Learned estimates of DFT results (not first-principles results).

V2OsPd (P4/mmm) | ML-r2SCAN meta-GGA | bulk modulus: 231 GPa
Ba3Zn (P4/mmm) | ML-r²SCAN+rVV10 | formation energy: -0.09 eV per atom
melt-quenched amorphous Se0.58As0.33Mg0.09 | ML-HSE06 hybrid DFT (remark: a learned potential made the glass) | predicted gap without tail states: 2.27 eV
body-centered cubic niobium metal, dilute As solute | ML-r2SCAN meta-GGA | heat of solution from its element: -1.24 eV
AuAl2 on a β-Ga2O3(100) substrate | ML-r²SCAN with HSE06 band edges (remark: this method failed a lab check) | electron barrier: 0.08 eV
TaHfMo2O8 (C2/c) | ML-HSE06 hybrid DFT | electronic permittivity: 6.00
IrV2O6 (P321) | ML-r2SCAN meta-GGA | shear modulus: 107 GPa
InHg2Cl6 (C2) | ML-HSE06 hybrid DFT | predicted band gap: 2.65 eV
SrGa2Ge2S8 (P21/c), N on S's site | ML-HSE06 hybrid DFT (remark: further charges may be stable) | transition level above valence band (0/-1): 1.08 eV
P63/mmc Mg(0001) on P21/c La2SiO5(10-1) | ML-r²SCAN+rVV10 with HSE06 band edges (remark: this method failed a lab check) | electron barrier: 1.74 eV
amorphous Mg51Zr31Ti18 | ML-r2SCAN meta-GGA (remark: a learned potential made the glass; the modulus is about 15% above a fully relaxed glass's) | Young's modulus: 59 GPa
InAl3O6(0001) slab (R-3) | ML-r2SCAN meta-GGA | ionization potential: 6.08 eV